Estimates for ideal, clean interfaces

surrogate r2SCAN+rVV10 predicts that tetragonal Cu₂ZnGeS₄(110) on top of trigonal BaMg₂As₂(0001) has a work of separation of 0.79 J/m2.